Estimates, from a fitted model

Columns: ML-estimated Debye temperature [K]; ML-estimated Youngs modulus [GPa]; ML-estimated room-temperature thermal conductivity [W/(m K)]
YSi2Os3 370, 268, 11.0
Ni4Sb7.86Sn4.14 240, 104, 24.5
Ba2Cu2Ca(SeO)2 260, 91, 1.52
Ag₅DyGa₂ 220, 89, 30.1
LaFePO₀.₈₁F₀.₁₉ 360, 131, 3.09
AuDyNi₄ 330, 183, 23.1
CuMnO₄ 360, 67, 3.97
BNi₂Sc 470, 207, 23.4
F₁₂Re₃W 220, 40.9, 1.85
RhTiZr 250, 88, 9.8
Fm-3m B6Sb2Pt21 220, 156, 17.8
Pnma Fe1.39Ru0.61P 460, 257, 4.87
Ge₆Ni₆Zr 420, 208, 12.2
NaAl₀.₉₉Ga₀.₀₁Si 380, 55, 4.18
PrNi4P2 410, 194, 10.7
CGeO₃ 270, 29.6, 7.8